Values estimated by a neural network for materials that may not exist (not calculations).

* Fm-3m Al(111) on Fm-3m CeO2(110): ML-r2SCAN+rVV10 (remark: this method failed a lab check) ideal work of separation (W<sub>sep</sub>) 2.0 J/m²
* Al1 Gd1 O5 Ti1 (space group P-1): ML-r2SCAN+U predicted bandgap energy 3.6 eV
* P<sub>33</sub>Te<sub>51</sub>Se<sub>16</sub> glass: ML-r2SCAN+rVV10 (remark: a learned potential made the glass) per-atom formation energy 0.1 eV/atom
* Sc2MgO (space group P63/mmc): ML-r2SCAN meta-GGA K<sub>0</sub> 83 GPa
* Cd<sub>0.625</sub>Hg<sub>0.375</sub>S/Ga<sub>0.6875</sub>In<sub>0.3125</sub>As heterojunction, coherently strained to (110)-oriented GaSb: ML-HSE06 with spin–orbit coupling (remark: this method failed a lab check) valence-band offset (Hg<sub>0.375</sub>Cd<sub>0.625</sub>S minus In<sub>0.3125</sub>Ga<sub>0.6875</sub>As) -1.0 eV
* Bi8 Cs12 O9 Te9 (space group P4/mmm): ML-r2SCAN meta-GGA shear modulus 11 GPa
* C<sub>40</sub>Ta<sub>32</sub>N<sub>24</sub>H<sub>4</sub> glass (ρ = 3.094 g/cm³): ML-r2SCAN+rVV10 (remark: a learned potential made the glass) Young's modulus of elasticity 421 GPa
* Cu<sub>2</sub>GeS<sub>3</sub>(010) grown on La<sub>2</sub>SiO<sub>5</sub>(010): ML-r2SCAN+rVV10 (remark: this method failed a lab check) ideal work of separation (W<sub>sep</sub>) 0.9 J/m²